Machine-learning estimates for real and hypothetical materials (not first-principles results)

ML-r2SCAN with hybrid band edges gives a film of a-TiO1.71P0.19 on Ge7Sn (remark: a learned potential made the glass; this method failed a lab check) an electron barrier of 1.69 eV.
ML-r2SCAN predicts that ThPd2Zn9 (I41/amd, no. 141) has a bulk modulus of 117 GPa.
ML-RPBE predicts that the (111) surface of TiFe14Ge (Cmmm) has an adsorption energy of Cl by RPBE of -1.76 eV.
ML-r2SCAN+rVV10 with HSE06 band edges predicts that Al(001) on ZrO2(110) (polar orthorhombic hafnia structure) has an electron barrier of 1.30 eV.
ML-r2SCAN+rVV10 with HSE06 band edges gives a sulfur interstitial (S_i) in RbBiS2 (R-3m, no. 166) (in the growth that favours it most) (remark: further charges may be stable) a formation energy with Fermi level in mid gap of 1.26 eV.
ML-r2SCAN predicts that Mo4CP2 (Pbam) has a bulk modulus of 251 GPa.
ML-r2SCAN+U predicts that In2CrNbO6 (P42nm) has a mean electron mass of 1.05 m_e.
ML-r2SCAN gives SrCaLaSbO6 (Pc, no. 7) a hole mass of 5.9 m_e.
ML-r2SCAN+rVV10 predicts that the (001) surface of La2SbTe3 (P-4m2) has a surface energy of 0.54 J/m2.
ML-r2SCAN+rVV10 with HSE06 band edges gives a fluorine substitutional on tellurium (F_Te) in CdCaTe2 (I-42d, no. 122) (in the growth that favours it most) (remark: further charges may be stable) a formation energy with Fermi level in mid gap of 1.55 eV.
ML-r2SCAN gives LiAu(SeO4)2 (C2/m, no. 12) a mean electron mass of 2.22 m_e.
ML-r2SCAN gives Zn12CrRuRh2 (Pna21, no. 33) a shear modulus of 50 GPa.
ML-HSE06 + spin-orbit coupling predicts that the interface of Al0.4375Ga0.5625As0.4375P0.5625 with Al0.6875Ga0.3125As0.5625P0.4375 on a (001) In0.5625Al0.4375P substrate (remark: this method failed a lab check) has an electron barrier from the first layer into the second of -0.05 eV.
ML-r2SCAN predicts that Ca4Sb2O9 (P-3c1, no. 165) has a static permittivity of 10.4.
ML-r2SCAN+rVV10 predicts that Th2CTe (R-3m, no. 166) has an energy of formation of -0.95 eV/atom.
ML-r2SCAN+rVV10 gives KBrO3(11-20) [R3m] on a MgH2(110) [P42/mnm] substrate (remark: this method failed a lab check) a work of separation of 0.71 J/m².